ML-r2SCAN+rVV10 predicts that Fm-3m Cu(111) covered by Pnma Ni2Si(001) (remark: this method failed a lab check) has a work of separation (WoS) of 3.43 J m-2. ML-r2SCAN+rVV10 predicts that R-3m RbTmS2(0001) covered by Im-3m Ta(110) (remark: this method failed a lab check) has a work of separation (WoS) of 0.31 J m-2. ML-r2SCAN+rVV10 predicts that Fm-3m BaF2(111) on R-3m Ge4As2Te7(0001) (remark: this method failed a lab check) has a work of separation (WoS) of 0.25 J m-2. ML-r2SCAN+rVV10 predicts that Fm-3m CeO2(110) on Fm-3m NaBr(100) (remark: this method failed a lab check) has a work of separation (WoS) of 0.60 J m-2. ML-r2SCAN+rVV10 predicts that P42/mnm RuO2(100) on Cmcm HfGe2(021) (remark: this method failed a lab check) has a work of separation (WoS) of 2.74 J m-2. ML-r2SCAN+rVV10 gives Pbca PdS2(001) covered by Fm-3m Co(111) (remark: this method failed a lab check) a work of separation (WoS) of 1.68 J m-2. ML-r2SCAN+rVV10 gives P4/nmm InBi(001) covered by Pm-3m LaPd3(100) (remark: this method failed a lab check) a work of separation (WoS) of 2.08 J m-2. ML-r2SCAN+rVV10 predicts that Fm-3m K2Se(110) covered by P4/nmm Ba2OTe(001) (remark: this method failed a lab check) has a work of separation (WoS) of 0.33 J m-2. ML-r2SCAN+rVV10 predicts that Fd-3m MgSc2S4(100) covered by Cmcm BaPd(010) (remark: this method failed a lab check) has a work of separation (WoS) of 1.15 J m-2. ML-r2SCAN+rVV10 predicts that Pbca ZnAs(010) covered by Pm-3m TbMg(100) (remark: this method failed a lab check) has a work of separation (WoS) of 2.77 J m-2. ML-r2SCAN+rVV10 gives P63/mmc AlTi4N3(0001) on I41/a SrZnF4(001) (remark: this method failed a lab check) a work of separation (WoS) of 2.49 J m-2. ML-r2SCAN+rVV10 predicts that R-3m KYS2(10-11) covered by P4/mmm CoPt(101) (remark: this method failed a lab check) has a work of separation (WoS) of 1.06 J m-2. ML-r2SCAN+rVV10 gives Im-3m V(100) covered by Cmcm ZrSi2(021) (remark: this method failed a lab check) a work of separation (WoS) of 4.07 J m-2. ML-r2SCAN+rVV10 predicts that F-43m GaSb(110) covered by Pm-3m BaSnO3(100) (remark: this method failed a lab check) has a work of separation (WoS) of 0.90 J m-2. ML-r2SCAN+rVV10 gives P-6m2 WC(10-11) covered by P4/mmm TiAlN2(001) [rock salt (100)], fit 3 (remark: this method failed a lab check) a work of separation (WoS) of 4.01 J m-2. ML-r2SCAN+rVV10 predicts that P21/c TaON(100) covered by Fm-3m Pt(111) (remark: this method failed a lab check) has a work of separation (WoS) of 1.73 J m-2. ML-r2SCAN+rVV10 gives Fm-3m CoSi2(111) on R-3m PtTe(0001) (remark: this method failed a lab check) a work of separation (WoS) of 0.97 J m-2. ML-r2SCAN+rVV10 gives P4/nmm ThOTe(001) covered by P42/m PdS(001) (remark: this method failed a lab check) a work of separation (WoS) of 0.66 J m-2. ML-r2SCAN+rVV10 gives P21 HfZrO4(001) [ferroelectric hafnia (100)] covered by Pnnm FeSe2(010) (remark: this method failed a lab check) a work of separation (WoS) of 0.88 J m-2. ML-r2SCAN+rVV10 predicts that P63mc CdSe(11-20) covered by P-6m2 MoP(10-11) (remark: this method failed a lab check) has a work of separation (WoS) of 1.44 J m-2. ML-r2SCAN+rVV10 predicts that I-43d Bi4Si3O12(100) on I41/a ZrGeO4(001) (remark: this method failed a lab check) has a work of separation (WoS) of 0.79 J m-2. ML-r2SCAN+rVV10 predicts that Pmmn Cu3Al(100) covered by I222 Ag2BaSnSe4(001) (remark: this method failed a lab check) has a work of separation (WoS) of 1.19 J m-2. ML-r2SCAN+rVV10 predicts that I41/amd ZrSiO4(100) covered by Fm-3m Ar(111) (remark: this method failed a lab check) has a work of separation (WoS) of 0.20 J m-2. ML-r2SCAN+rVV10 predicts that P63mc MgTe(11-20) on Fd-3m Ge(110) (remark: this method failed a lab check) has a work of separation (WoS) of 0.85 J m-2.